Estimates for ideal, clean interfaces

## cubic RuSe$_{2}$ (100) with a cubic CoSi (100) overlayer
ML-r2SCAN+rVV10 results
remark: this method failed a lab check: work of separation
work of separation: 2.34 J/m²

## cubic Nb$_{3}$Pt (111) with a hexagonal Pm (0001) overlayer
ML-r2SCAN+rVV10 results
work of separation: 3.49 J/m²

## SnSe (100) [Pnma] with a cubic ZrC (100) overlayer
ML-r2SCAN+rVV10 results
remark: this method failed a lab check: work of separation
work of separation: 0.73 J/m²

## cubic Ge (111) with a SiO$_{2}$ (100) [P4$_{1}$2$_{1}$2] overlayer
ML-r2SCAN+rVV10 results
work of separation: 2.28 J/m²

## monoclinic ZrS$_{3}$ (001) with a cubic Cu$_{2}$O (110) overlayer
ML-r2SCAN+rVV10 results
work of separation: 0.87 J/m²

## P63/mmc Hf(0001) on R-3m PtTe(0001)
ML-r2SCAN+rVV10 results
work of separation: 2.32 J/m²

## cubic CaS (100) with a tetragonal SrO$_{2}$ (001) overlayer
ML-r2SCAN+rVV10 results
work of separation: 0.45 J/m²

## rhombohedral Pt$_{2}$Te$_{3}$ (0001) with a cubic Mo$_{3}$Si (111) overlayer
ML-r2SCAN+rVV10 results
work of separation: 2.27 J/m²

## B-terminated MgB$_{2}$ (0001) covered by Na (110)
ML-r2SCAN+rVV10 results
remark: this method has passed no lab check, and failed one on pairs that react
work of separation: 2.22 J/m²

## cubic YH$_{2}$ (111) with a hexagonal Hf$_{2}$S (0001) overlayer
ML-r2SCAN+rVV10 results
work of separation: 2.25 J/m²

## P-3m1 MgO2H2(0001) on Fm-3m Li2Se(111)
ML-r2SCAN+rVV10 results
work of separation: 0.42 J/m²

## rhombohedral Al$_{4}$C$_{3}$ (0001) with a hexagonal GaN (11$\bar{2}$0) overlayer
ML-r2SCAN+rVV10 results
work of separation: 1.41 J/m²

## hexagonal PdTe (0001) with a trigonal TiSe$_{2}$ (0001) overlayer
ML-r2SCAN+rVV10 results
work of separation: 0.81 J/m²

## TiO$_{2}$ (112) [I4$_{1}$/amd] with a tetragonal TaAs (001) overlayer
ML-r2SCAN+rVV10 results
remark: this method failed a lab check: work of separation
work of separation: 2.26 J/m²

## hexagonal Y$_{5}$Ge$_{3}$ (0001) with an orthorhombic Ni$_{2}$Ge (101) overlayer
ML-r2SCAN+rVV10 results
work of separation: 2.92 J/m²

## cubic BeS (110) with a cubic YPtSb (110) overlayer
ML-r2SCAN+rVV10 results
work of separation: 0.87 J/m²

## I4/mmm ZrAl3(101) on P63/mcm Zr5Al3C(10-11)
ML-r2SCAN+rVV10 results
work of separation: 3.18 J/m²

## R-3m KLaTe2(10-11) on I4/mmm Ca4As2O(101)
ML-r2SCAN+rVV10 results
work of separation: 1.08 J/m²

## P4/nmm CaHBr(001) on Ia-3 AgSbF6(110)
ML-r2SCAN+rVV10 results
work of separation: 0.28 J/m²

## hexagonal Os (10$\bar{1}$1) with a cubic Li (110) overlayer
ML-r2SCAN+rVV10 results
work of separation: 3.08 J/m²

## Hf(0001) on Ta-ended Ta2B(001) (CuAl2 structure)
ML-r2SCAN+rVV10 results
remark: this method has passed no lab check, and failed one on pairs that react
work of separation: 4.14 J/m²

## cubic GaSb (110) with a tetragonal TiAlN$_{2}$ (001) [rock salt (100)] overlayer
ML-r2SCAN+rVV10 results
remark: this method failed a lab check: work of separation
work of separation: 1.18 J/m²

## orthorhombic CoGe$_{2}$ (110) with an orthorhombic Ga (111) overlayer
ML-r2SCAN+rVV10 results
work of separation: 2.52 J/m²

## rhombohedral Pd$_{20}$Te$_{7}$ (01$\bar{1}$2) with a cubic ScPt$_{3}$ (100) overlayer
ML-r2SCAN+rVV10 results
work of separation: 3.21 J/m²